| crystal | symmetry | theory | Debye temperature [K] |
|---|---|---|---|
| Si2Ag4Hg2Te2Se3S3 | P21/c | ML-r2SCAN+rVV10 | 160 |
| Tc4Co13Fe2ScZr | No. 186 | ML-r2SCAN | 410 |
| Ir4La2P3 | No. 119 | ML-r2SCAN | 331 |
| CoZr2Hf4C7 | No. 164 | ML-r2SCAN | 581 |
| Ga4CuHo2O10 | No. 14 | ML-r2SCAN | 466 |
| Sn2Mn3Li3 | No. 12 | ML-r2SCAN | 321 |
| MgY2Sr | No. 99 | ML-r2SCAN | 224 |
| AgLa4Al5 | P4/mmm | ML-r2SCAN | 267 |
| Pd6Co2Ga9In2La6 | No. 115 | ML-r2SCAN | 243 |
| Zn3Pd4Hf | No. 51 | ML-r2SCAN | 286 |
| TlSeO4 | No. 15 | ML-r2SCAN | 193 |
| Mo4AlN5 | No. 160 | ML-r2SCAN | 737 |